Surrogate-model predictions

Cr(110) [Im-3m] on YPd₃(100) [Pm-3m]; ML-estimated r2SCAN+rVV10; work of separation 3.9 J/m²
P63/mmc Ti2GaN(0001) on Pca21 HfO2(110); ML-estimated r2SCAN+rVV10 (remark: this method failed a lab check: work of separation); work of separation 2.86 J/m²
RbIO₃(11-20) [R3m] on NaRhO₂(0001) [R-3m]; ML-estimated r2SCAN+rVV10; work of separation 0.82 J/m²
CoGe₂(110) [Cmce] on Au(110) [Fm-3m]; ML-estimated r2SCAN+rVV10; work of separation 2.63 J/m²
Os(0001) deposited on Ga₂O₃(11−20) (corundum structure); ML-estimated r2SCAN+rVV10 (remark: this method failed a lab check: a work of adhesion's change between two substrates); work of separation 2.14 J/m²
ZrRu(110) [Pm-3m] on YGe(010) [Cmcm]; ML-estimated r2SCAN+rVV10; work of separation 2.88 J/m²
BaAgP(0001) [P6₃/mmc] on ZnF₂(100) [P4₂/mnm]; ML-estimated r2SCAN+rVV10; work of separation 0.61 J/m²
Pnma TiB(001) on Im-3m Nb(110); ML-estimated r2SCAN+rVV10; work of separation 4.64 J/m²